Crystal; Space group; Method; Remark; Result
PbTi0.5Hf0.5O3/YLuO3, pseudomorphic on LaGaO3(001); -; an ML model of a dielectric-dependent hybrid+SOC; this method failed a lab check; hole barrier from the first layer into the second 0.48 eV
RbLiP5HO9; P21; ML-r²SCAN; without LO-TO splitting; highest zone-center phonon 2005 cm⁻¹